Surrogate-model predictions for real and hypothetical materials (not calculations).

Task: estimate the ML-r2SCAN+rVV10 with HSE06 band edges result for N on Sb's site in Sr2MgBiSb (space group Cmc21) (remark: further charges may be stable).
Answer: transition level above valence band (0/-1) 1.1 eV

Task: estimate the ML-r2SCAN result for AlNi2Ru (space group P4/mmm, tetragonal).
Answer: plasma frequency 4.8 eV

Task: estimate the ML-r2SCAN+rVV10 with HSE06 band edges result for the GeSb2Te4(0001) (R-3m)/4H SiC(0001)A heterointerface.
Answer: valence offset (film less substrate) 1.7 eV

Q: What does ML-r2SCAN give for the Pb3Co/a-ZrO2 interface (remark: a learned potential made the glass)?
A: The unrelaxed work of separation is 0.2 J/m².

Q: What does an ML model of the study of adsorption in HSE06 (starting from r2SCAN's structures) give for Rh3SbZn (11-20) (space group P-6m2, hexagonal)?
A: The adsorption energy of H by HSE06 is -0.8 eV.

Q: What does ML-r2SCAN give for diamond(110) with a VPd2 overlayer?
A: The interface energy is 3.8 J/m².

Q: What does ML-r2SCAN give for the Be_Si + Si_Be antisite pair in beryllium silicon nitride (space group R3m, rhombohedral) (charge: 0)?
A: The energy to exchange two nearby atoms is 1.2 eV.

Q: What does ML-r2SCAN+rVV10 give for Li3O8Se4Si3Y3 (space group Pnma, orthorhombic)?
A: The mean lattice thermal conductivity with one isotope of each element at 300 K by the Boltzmann equation in r2SCAN is 2.0 W/(m K).